Machine-learning estimates, not calculations

| crystal | functional | remark | W<sub>sep</sub> [J m⁻²] |
|---|---|---|---|
| P-3m1 ZrTe2(0001) on R-3m Th3N4(01-15) | ML-r2SCAN+rVV10 | this method failed a lab check: work of separation | 0.7 |
| R-3m YOF(01-12) on R-3m Sb2Te3(0001) | ML-r2SCAN+rVV10 | - | 0.3 |